Every entry in this file is a machine-learned estimate of what the listed functional would return, not a calculated or measured result. Some random noise has been added.

Here the pair binding energy for a complex of Cl on the O sublattice and an interstitial N atom at nearest-neighbour separation in rhombohedral LaAlO3 (remark: all defects neutral) is given by ML-estimated HSE06 as 2.42 eV.
Next is Si at a site normally held by Sn and the V_Sn defect on neighbouring sites in SnO, where ML-estimated HSE06 puts the neutral-pair binding energy at about 1.76 eV.
ML-estimated HSE06 binding energy (cost of moving the two defects far apart, all species neutral) for an extra Mn atom between lattice sites and Re substituting for Ga side by side in InGaAs2: about 1.4 eV.
The short answer is that the ML-estimated HSE06 neutral binding energy (referenced to the two isolated neutral defects, positive if pairing is favoured) for As at a site normally held by Si and an interstitial Pt atom side by side in α-quartz SiO2 is 2.7 eV.
The neutral-pair binding energy (positive when the pair is more stable than its separate neutral parts) that ML-estimated HSE06 assigns to a defect pair in monolayer MoS2 with an adsorbed Ru atom next to the Te-on-S substitution is about 0.4 eV.
Within the ML-estimated HSE06 approximation, the neutral binding energy (referenced to the two isolated neutral defects, positive if pairing is favoured) for substitutional Sc and Au on the C sublattice on neighbouring sites in C (Fd-3m) takes the value about 3.0 eV.
The ML-estimated HSE06 result for the pair binding energy (neutral charge states, negative if unbound) of a vacant Si site and Bi on the Si sublattice in adjacent positions in the Si3N4 lattice is about 6.40 eV.
For the C_Ge substitutional defect and substitutional Si on the O site in adjacent positions in the rutile GeO2 lattice (remark: all defects neutral), ML-estimated HSE06 gives the binding energy as about 3.09 eV.
Estimated neutral-state binding energy for the Co-on-Al substitution and an extra Ru atom between lattice sites on neighbouring sites in zinc-blende AlAs (ML-estimated HSE06): 1.3 eV.
